Estimates from a network trained on simulations for real and hypothetical materials (not calculations):

- trigonal Al₂Ga₂AgSr (space group P-3m1): ML-r2SCAN formation energy -0.27 eV/atom
- orthorhombic CdBPS (space group Pmn2₁): ML-HSE06 formation energy -0.34 eV/atom
- orthorhombic In₃Y₇N₂ (space group Cmmm): ML-r2SCAN formation energy -1.03 eV/atom
- monoclinic Ca₂Eu₂Ga₃Si₃Ag₂ (space group Pm): ML-r2SCAN formation energy -0.55 eV/atom
- orthorhombic Bi₃Be₂ (space group Immm): ML-r²SCAN+rVV10 formation energy 0.22 eV/atom
- tetragonal WIr₄Ca₂Si₃ (space group P-4m2): ML-r2SCAN formation energy -0.81 eV/atom
- orthorhombic ZnSrCs₂P₂ (space group Ibam): ML-r²SCAN+rVV10 formation energy -0.76 eV/atom
- orthorhombic Pd₅O₄F (space group Pma2): ML-r2SCAN formation energy -0.61 eV/atom
- rhombohedral FeInB₂O₆ (space group R-3): ML-r²SCAN+U formation energy -2.28 eV/atom
- monoclinic OsLi₆Sr₄O₁₀ (space group C2/c): ML-r²SCAN+rVV10 formation energy -2.35 eV/atom
- Al6WC3N2O10 (space group P-1): ML-r²SCAN+rVV10 formation energy -2.33 eV/atom
- hexagonal Ru₃Ag₂Ta₉Mg₁₀S₃₀ (space group P6₃mc): ML-r²SCAN+rVV10 formation energy -1.24 eV/atom
- K2ScGa19Ni5Rh (space group P-1): ML-r2SCAN formation energy -0.31 eV/atom
- monoclinic BiHf₉Dy₃O₂₄ (space group Pc): ML-r²SCAN+rVV10 formation energy -3.71 eV/atom
- tetragonal Ti₅W₄ (space group I4/mmm): ML-r2SCAN formation energy 0.01 eV/atom
- ScLuSe3 (space group Fdd2): ML-r²SCAN+rVV10 formation energy -2.02 eV/atom